{"compound": "Fe6Si2N", "space_group": "I4/mmm", "method": "ML-r²SCAN, quasi-harmonic to first order", "direction-averaged linear expansion coefficient α_L(300 K) computed with the r2SCAN functional [×10⁻⁶ K⁻¹]": 11.1}
{"compound": "KTlInGaS4", "space_group": "C2", "method": "ML-r²SCAN+rVV10", "mean linear CTE at room temperature [×10⁻⁶ K⁻¹]": 19.1}
{"compound": "ZrSc4SnO10", "space_group": "P4/mmm", "method": "ML-r2SCAN", "mean linear CTE at room temperature [×10⁻⁶ K⁻¹]": 6.1}
{"compound": "Sc3InF4", "space_group": "C2/m", "method": "ML-r2SCAN", "mean linear CTE at room temperature [×10⁻⁶ K⁻¹]": 17.8}
{"compound": "MgBeSe2", "space_group": "I-42d", "method": "ML-r²SCAN, quasi-harmonic to first order", "direction-averaged linear expansion coefficient α_L(300 K) computed with the r2SCAN functional [×10⁻⁶ K⁻¹]": 7.0}
{"compound": "HfNb3Ga2", "space_group": "Fmm2", "method": "ML-r²SCAN, quasi-harmonic to first order", "direction-averaged linear expansion coefficient α_L(300 K) computed with the r2SCAN functional [×10⁻⁶ K⁻¹]": 7.5}
{"compound": "TmZr3N4", "space_group": "Pm-3m", "method": "ML-r²SCAN, quasi-harmonic to first order", "direction-averaged linear expansion coefficient α_L(300 K) computed with the r2SCAN functional [×10⁻⁶ K⁻¹]": 6.8}
{"compound": "LaAl4Ru2Rh2", "space_group": "P-31m", "method": "ML-r2SCAN", "mean linear CTE at room temperature [×10⁻⁶ K⁻¹]": 8.1}
{"compound": "BaLa3Ag4As3S4", "space_group": "R-3m", "method": "ML-r²SCAN+rVV10, quasi-harmonic to first order", "direction-averaged linear expansion coefficient α_L(300 K) computed with the r2SCAN functional [×10⁻⁶ K⁻¹]": 13.1}
{"compound": "Hf3GaC", "space_group": "Pm-3m", "method": "ML-r2SCAN", "mean linear CTE at room temperature [×10⁻⁶ K⁻¹]": 6.7}
{"compound": "CaHfWO6", "space_group": "P-31c", "method": "ML-r2SCAN", "mean linear CTE at room temperature [×10⁻⁶ K⁻¹]": 8.1}
{"compound": "HfTa2C3", "space_group": "Immm", "method": "ML-r2SCAN", "mean linear CTE at room temperature [×10⁻⁶ K⁻¹]": 5.9}
{"compound": "Be2C", "space_group": "P-1", "method": "ML-r2SCAN", "mean linear CTE at room temperature [×10⁻⁶ K⁻¹]": 7.5}
{"compound": "ScZr6N8", "space_group": "Fm-3m", "method": "ML-r²SCAN, quasi-harmonic to first order", "direction-averaged linear expansion coefficient α_L(300 K) computed with the r2SCAN functional [×10⁻⁶ K⁻¹]": 6.8}
{"compound": "Fe4CoGa2", "space_group": "R-3m", "method": "ML-r²SCAN, quasi-harmonic to first order", "direction-averaged linear expansion coefficient α_L(300 K) computed with the r2SCAN functional [×10⁻⁶ K⁻¹]": 14.9}
{"compound": "Mg14GaBi", "space_group": "Amm2", "method": "ML-r²SCAN, quasi-harmonic to first order", "direction-averaged linear expansion coefficient α_L(300 K) computed with the r2SCAN functional [×10⁻⁶ K⁻¹]": 21.7}
{"compound": "CsBiWO6", "space_group": "Imma", "method": "ML-r2SCAN", "mean linear CTE at room temperature [×10⁻⁶ K⁻¹]": 7.2}
{"compound": "ZrMoP", "space_group": "P-62m", "method": "ML-r2SCAN", "mean linear CTE at room temperature [×10⁻⁶ K⁻¹]": 6.7}
{"compound": "RuCo3", "space_group": "Fm-3m", "method": "ML-r2SCAN", "mean linear CTE at room temperature [×10⁻⁶ K⁻¹]": 9.5}
{"compound": "Sc10In9Ru5", "space_group": "Fmmm", "method": "ML-r²SCAN, quasi-harmonic to first order", "direction-averaged linear expansion coefficient α_L(300 K) computed with the r2SCAN functional [×10⁻⁶ K⁻¹]": 11.7}
{"compound": "Pt5Ga6", "space_group": "P-3m1", "method": "ML-r²SCAN, quasi-harmonic to first order", "direction-averaged linear expansion coefficient α_L(300 K) computed with the r2SCAN functional [×10⁻⁶ K⁻¹]": 12.3}
{"compound": "Zn3Co", "space_group": "Pm-3n", "method": "ML-r2SCAN", "mean linear CTE at room temperature [×10⁻⁶ K⁻¹]": 16.5}
{"compound": "BaSr3O4", "space_group": "Cmmm", "method": "ML-r2SCAN", "mean linear CTE at room temperature [×10⁻⁶ K⁻¹]": 13.5}
{"compound": "Nb3NiAu2", "space_group": "P63/mmc", "method": "ML-r²SCAN, quasi-harmonic to first order", "direction-averaged linear expansion coefficient α_L(300 K) computed with the r2SCAN functional [×10⁻⁶ K⁻¹]": 9.4}
{"compound": "ThC", "space_group": "Fm-3m", "method": "ML-r²SCAN, quasi-harmonic to first order", "direction-averaged linear expansion coefficient α_L(300 K) computed with the r2SCAN functional [×10⁻⁶ K⁻¹]": 9.3}
{"compound": "Be3PoTe2", "space_group": "P3m1", "method": "ML-r²SCAN+rVV10, quasi-harmonic to first order", "direction-averaged linear expansion coefficient α_L(300 K) computed with the r2SCAN functional [×10⁻⁶ K⁻¹]": 8.1}
{"compound": "MgSc2Te4", "space_group": "C2/m", "method": "ML-r²SCAN+rVV10", "mean linear CTE at room temperature [×10⁻⁶ K⁻¹]": 13.1}
{"compound": "MgHf3Sb", "space_group": "Cmcm", "method": "ML-r²SCAN, quasi-harmonic to first order", "direction-averaged linear expansion coefficient α_L(300 K) computed with the r2SCAN functional [×10⁻⁶ K⁻¹]": 9.5}
{"compound": "BaSrO2", "space_group": "Fm-3m", "method": "ML-r2SCAN", "mean linear CTE at room temperature [×10⁻⁶ K⁻¹]": 15.4}
{"compound": "ScSb", "space_group": "Fm-3m", "method": "ML-r²SCAN+rVV10", "mean linear CTE at room temperature [×10⁻⁶ K⁻¹]": 10.6}
{"compound": "Cr6B", "space_group": "Pmmm", "method": "ML-r2SCAN", "mean linear CTE at room temperature [×10⁻⁶ K⁻¹]": 9.5}
{"compound": "Ca3Fe4O9", "space_group": "Cmm2", "method": "ML-r²SCAN, quasi-harmonic to first order", "direction-averaged linear expansion coefficient α_L(300 K) computed with the r2SCAN functional [×10⁻⁶ K⁻¹]": 9.0}